Estimates for ideal, clean interfaces

Compound; Functional; Work of separation W_sep [J/m^2]
delafossite PtCoO₂ (0001)/bcc Nb (110); surrogate r2SCAN+rVV10; 6.79
Pm-3m Pd3Sn(111) on P6/mmm ThNi2(0001); surrogate r2SCAN+rVV10; 3.3